Surrogate-model predictions

Task: estimate the ML-r2SCAN+rVV10 result for a film of P6/mmm YB2(10-11) on P63/mmc Ti3Al(0001).
Answer: interface separation energy 3.45 J/m^2

Q: What does ML-r2SCAN+rVV10 give for a film of P42/mnm IrO2(100) on I4/mmm In(101)?
A: The interface separation energy is 2.44 J/m^2.

Q: What does ML-r2SCAN+rVV10 give for a film of Fm-3m ScSe(100) on Pnma GdScO3(001) (remark: this method failed a lab check: work of separation)?
A: The interface separation energy is 1.28 J/m^2.

Q: What does ML-r2SCAN+rVV10 give for a film of P63/mmc Ru(10-10) on P63/mmc Sr(0001)?
A: The interface separation energy is 2.73 J/m^2.

Q: What does ML-r2SCAN+rVV10 give for a film of Fm-3m Au(100) on C2/c Pd5B2(201)?
A: The interface separation energy is 2.86 J/m^2.

Q: What does ML-r2SCAN+rVV10 give for a film of I4/mmm Mn2Au(103) on Pm-3m ZrRu(110)?
A: The interface separation energy is 3.43 J/m^2.

Task: estimate the ML-r2SCAN+rVV10 result for I4/mmm TiAl3(001) on F-43m BeTe(110) (remark: this method failed a lab check: work of separation).
Answer: interface separation energy 1.41 J/m^2

Q: What does ML-r2SCAN+rVV10 give for a film of P-62m Pt2Ge(10-11) on P4/mmm CoPt(100)?
A: The interface separation energy is 3.66 J/m^2.